Machine-learning estimates, not calculations

- P63/m Nb3S4(11-20) on P63/mmc InSe(0001): ML-predicted r2SCAN+rVV10 (remark: this method failed a lab check: work of separation) work per unit area to separate the interface into two free surfaces 0.23 J/m2
- Pbam Y4C5(010) on P63/mmc Mg(0001): ML-predicted r2SCAN+rVV10 work per unit area to separate the interface into two free surfaces 1.72 J/m2
- Ta2B(101)–In(101) interface: ML-predicted r2SCAN+rVV10 (remark: this method has passed no lab check, and failed one on pairs that react) reversible work per unit area to separate the interface into two free surfaces 2.77 J/m2
- LaP(100)/BeF2(01-11) interface: ML-predicted r2SCAN+rVV10 work per unit area to separate the interface into two free surfaces 0.92 J/m2
- Mo3Te4(10-11)/Sr3BiN(110) interface: ML-predicted r2SCAN+rVV10 (remark: this method failed a lab check: work of separation) work per unit area to separate the interface into two free surfaces 0.9 J/m2
- monoclinic MoO2(10-1)/Mg2Sn(111) interface: ML-predicted r2SCAN+rVV10 (remark: this method failed a lab check: work of separation) work per unit area to separate the interface into two free surfaces 1.42 J/m2
- AlGaN2(010) [wurtzite (10-10)]/TbVO4(110) interface: ML-predicted r2SCAN+rVV10 work per unit area to separate the interface into two free surfaces 1.21 J/m2
- Rh2P(110)/ZrTe(11-20) interface: ML-predicted r2SCAN+rVV10 work per unit area to separate the interface into two free surfaces 2.29 J/m2
- TaNi3(100)/rhombohedral Ga2O3(10-11) interface: ML-predicted r2SCAN+rVV10 (remark: this method failed a lab check: work of separation) work per unit area to separate the interface into two free surfaces 2.82 J/m2
- CoSb3(110)/TiPtSn(110) interface: ML-predicted r2SCAN+rVV10 work per unit area to separate the interface into two free surfaces 2.53 J/m2
- La2TiO5(001)/Cu2WS4(001) interface: ML-predicted r2SCAN+rVV10 work per unit area to separate the interface into two free surfaces 0.37 J/m2
- As2Te3(100)/SnF4(001) interface: ML-predicted r2SCAN+rVV10 work per unit area to separate the interface into two free surfaces 0.21 J/m2
- TaBO4(110)/MgB4(001) interface: ML-predicted r2SCAN+rVV10 work per unit area to separate the interface into two free surfaces 2.06 J/m2
- LaNi2(100)/SrNbO3(101) interface: ML-predicted r2SCAN+rVV10 work per unit area to separate the interface into two free surfaces 2.11 J/m2
- ZrW2(111)/CoPt(101) interface: ML-predicted r2SCAN+rVV10 work per unit area to separate the interface into two free surfaces 5.28 J/m2
- Ta(111)/Fe3C(010) interface: ML-predicted r2SCAN+rVV10 work per unit area to separate the interface into two free surfaces 4.86 J/m2
- tetragonal MoO2(001)/V5Si3(100) interface: ML-predicted r2SCAN+rVV10 work per unit area to separate the interface into two free surfaces 4.51 J/m2
- Ir3Si(101)/TeO3(01-12) interface: ML-predicted r2SCAN+rVV10 (remark: this method failed a lab check: work of separation) work per unit area to separate the interface into two free surfaces 3.15 J/m2
- Au(001) on W2C(111) (ζ-Fe2N structure): ML-predicted r2SCAN+rVV10 (remark: this method has passed no lab check, and failed one on pairs that react) reversible work per unit area to separate the interface into two free surfaces 3.03 J/m2
- WC(10-11)/TiGe2(010) interface: ML-predicted r2SCAN+rVV10 work per unit area to separate the interface into two free surfaces 3.19 J/m2
- Ca2Sn(001)/Sm2O2Se(01-11) interface: ML-predicted r2SCAN+rVV10 work per unit area to separate the interface into two free surfaces 0.94 J/m2
- Pm-3m TiTc(110) on I4/mmm TiH2(112): ML-predicted r2SCAN+rVV10 work per unit area to separate the interface into two free surfaces 3.86 J/m2
- rutile-type GeO2(101)–Ta(110) interface: ML-predicted r2SCAN+rVV10 (remark: this method failed a lab check: a work of adhesion's change between two substrates) reversible work per unit area to separate the interface into two free surfaces 4.96 J/m2
- GaGeTe(0001)/RbAlF4(001) interface: ML-predicted r2SCAN+rVV10 work per unit area to separate the interface into two free surfaces 0.12 J/m2
- PtIn2(111)/NiSb(0001) interface: ML-predicted r2SCAN+rVV10 work per unit area to separate the interface into two free surfaces 2.32 J/m2
- Cmcm TaB(111) on Pnma IrGe(011): ML-predicted r2SCAN+rVV10 work per unit area to separate the interface into two free surfaces 3.72 J/m2
- Ba3GeO(010)/BaI2(100) interface: ML-predicted r2SCAN+rVV10 work per unit area to separate the interface into two free surfaces 0.55 J/m2
- ThGe(100)/Os(0001) interface: ML-predicted r2SCAN+rVV10 work per unit area to separate the interface into two free surfaces 3.63 J/m2
- Fm-3m NbN(100) on Pn-3m SiC2N4(100): ML-predicted r2SCAN+rVV10 (remark: this method failed a lab check: work of separation) work per unit area to separate the interface into two free surfaces 1.51 J/m2
- LaPO4(010)–Pd(111) interface: ML-predicted r2SCAN+rVV10 (remark: this method failed a lab check: a work of adhesion's change between two substrates) reversible work per unit area to separate the interface into two free surfaces 0.73 J/m2
- LaZn5(0001)/Ca4As2O(001) interface: ML-predicted r2SCAN+rVV10 (remark: this method failed a lab check: work of separation) work per unit area to separate the interface into two free surfaces 1.25 J/m2
- NdHg(100)/ScPd3(100) interface: ML-predicted r2SCAN+rVV10 work per unit area to separate the interface into two free surfaces 3.42 J/m2